Machine-learning estimates, not calculations

## film of MnPt(001) on TaB$_2$(10-11)
estimated r2SCAN+rVV10 results
W$_{sep}$: 3.72 J/m²

## film of TiIr$_3$(100) on CrB$_4$(101)
estimated r2SCAN+rVV10 results
W$_{sep}$: 5.29 J/m²

## Pbam Bi2Al4O9(010) on F-43m AlAs(110)
estimated r2SCAN+rVV10 results
W$_{sep}$: 0.81 J/m²

## Ia-3 Gd2O3(110) on Ama2 Sr2SnS4(100)
estimated r2SCAN+rVV10 results
W$_{sep}$: 0.98 J/m²

## Fd-3m ScNi2(110) on P42/mnm V8N(100)
estimated r2SCAN+rVV10 results
W$_{sep}$: 4.79 J/m²

## film of Hf$_3$Te$_2$(001) on ZrRu(100)
estimated r2SCAN+rVV10 results
W$_{sep}$: 1.76 J/m²

## film of HfN(100) on In(110)
estimated r2SCAN+rVV10 results
W$_{sep}$: 1.39 J/m²

## Pnma Ni2Si(101) on Pnma PtSi(101)
estimated r2SCAN+rVV10 results
W$_{sep}$: 3.55 J/m²

## P6/mmm YSi2(10-10) on I4/mmm HfH2(101)
estimated r2SCAN+rVV10 results
W$_{sep}$: 2.11 J/m²

## film of hexagonal NbN(10-11) on Er$_2$O$_2$Se(01-11)
estimated r2SCAN+rVV10 results
remark: this method failed a lab check: work of separation
W$_{sep}$: 2.25 J/m²

## film of Zn(0001) on LiPd(10-10)
estimated r2SCAN+rVV10 results
W$_{sep}$: 2.66 J/m²

## CuAu(101) on Ti-ended Ti3AlC2(0001) (312 MAX structure)
estimated r2SCAN+rVV10 results
remark: this method has passed no lab check, and failed one on pairs that react
W$_{sep}$: 3.97 J/m²